Surrogate-model predictions

{"formula": "rhombohedral alumina(01-12) with a cubic platinum(110) overlayer", "xc": "ML-predicted r2SCAN+rVV10", "remark": "this method failed a lab check: work of separation", "work of separation [J/m²]": 1.52}
{"formula": "P4/mmm MnPd(001) on Pm-3m BaZrO3(110)", "xc": "ML-predicted r2SCAN+rVV10", "remark": "this method failed a lab check: work of separation", "work of separation [J/m²]": 1.62}